These calculated values have been blurred a little, so none is exact

With approximate r²SCAN, we obtain for interstitial Ca diffusion in SnO$_{2}$ (space group #136) (rutile, q = +2) a migration barrier (along [0 0 1]) of 0.19 eV.